A fitted model's guesses (not simulated directly).

Compound & Space group & Functional & Result \\
\hline
Ga1 O4 Sr1 Tl1 & #74 & ML-DFT (r2SCAN) & hole effective mass 2.27 m₀ \\
S3 Se1 U1 Y1 & #1 & ML-HSE06 with spin-orbit coupling where it matters, averaged at 300 K, over all directions & avg. m$_h$* at the HSE06 level 3.11 m₀ \\
Pr1 Rb1 S2 & #166 & ML-r²SCAN+rVV10 & hole effective mass 1.09 m₀ \\
Al1 Cu2 In1 Te4 & #7 & ML-DFT (r2SCAN) & hole effective mass 0.57 m₀ \\